Output of a DFT surrogate for known or invented materials

Formula & Symmetry & Method & Largest intraband plasma frequency [eV] \\
\hline
V$_{3}$Ge & #123 & ML-DFT (r2SCAN) & 3.64 \\
Mn$_{3}$NbNi$_{6}$Mo$_{3}$P$_{15}$ & #129 & ML-r2SCAN+rVV10 & 2.30 \\
Mg14PdSi & Amm2 & ML-DFT (r2SCAN) & 5.06 \\
Ca3Sc5Nb3Sn2Bi4 & I4/mmm & ML-DFT (r2SCAN) & 2.73 \\
BaMn$_{2}$P$_{2}$ & #139 & ML-DFT (r2SCAN) & 1.41 \\
NiB$_{2}$Pt$_{3}$ & #11 & ML-DFT (r2SCAN) & 5.57 \\
Be$_{2}$CTe$_{2}$ & #164 & ML-r2SCAN+rVV10 & 5.16 \\
HfScMn$_{3}$Pt & #10 & ML-DFT (r2SCAN) & 2.75 \\
ordered Y$_{2}$Sb$_{0.5}$P$_{0.5}$Po & #10 & ML-r2SCAN+rVV10 & 3.63 \\
Ca$_{3}$Pt$_{4}$Sn & #139 & ML-DFT (r2SCAN) & 5.35 \\
Ni$_{5}$Rh$_{2}$Pt & #139 & ML-DFT (r2SCAN) & 6.21 \\
TiV3Mo2Si2 & C2 & ML-DFT (r2SCAN) & 2.75 \\
ErFeGe & Pnma & ML-DFT (r2SCAN) & 2.07 \\
Sr$_{2}$Pt$_{4}$Sc$_{3}$Ge & #115 & ML-DFT (r2SCAN) & 3.47 \\
Hf6NiSi2 & P-62m & ML-DFT (r2SCAN) & 5.51 \\
MgCoSr & #74 & ML-DFT (r2SCAN) & 2.99 \\